| Crystal | Functional | Remark | Result |
|---|---|---|---|
| melt-quenched amorphous (Al2O3)0.378(SiO2)0.519(Y2O3)0.104 | ML-r²SCAN | a learned potential made the glass | estimated band gap including tail states 4.48 eV |
| melt-quenched amorphous Si0.58La0.25Mg0.17O0.89N0.54 | ML-r²SCAN | a learned potential made the glass | estimated band gap including tail states 3.19 eV |
| amorphous Se64Al26Sr10 oxynitride with 38% N | ML-HSE06 | a learned potential made the glass | estimated band gap including tail states 3.41 eV |
| melt-quenched amorphous Ga8Si13Sb28Se51 (at.%) | ML-r²SCAN+D3 | a learned potential made the glass | estimated band gap excluding tail states 1.51 eV |